Machine-learning estimates, not calculations

formula; theory; remark; work of separation [J m-2]
tetragonal ScPO₄(100)/tetragonal GeO₂(110) stack; ML-r2SCAN+rVV10; -; 0.3
orthorhombic YF₃(010)/pyrochlore-type La₂Zr₂O₇(110) stack; ML-r2SCAN+rVV10; -; 0.7
hexagonal LaCu₂(101̄1)/rhombohedral BaTiO₃(112̄0) stack; ML-r2SCAN+rVV10; this method failed a lab check: work of separation; 1.5
cubic PtSn₂(110)/tetragonal Pt₃Ge(112) stack; ML-r2SCAN+rVV10; -; 2.4
TiAl-terminated Ti₃AlN(111) with a Fe(110) overlayer; ML-r2SCAN+rVV10; this method has passed no lab check, and failed one on pairs that react; 4.8
tetragonal VNi₃(112)/orthorhombic ZrGe₂(010) stack; ML-r2SCAN+rVV10; -; 3.8
γ-Ni(100)/orthorhombic SrSnO₃(101) stack; ML-r2SCAN+rVV10; this method failed a lab check: work of separation; 2.3
β-Co(100)/cubic Laves phase PrMg₂(100) stack; ML-r2SCAN+rVV10; -; 3.1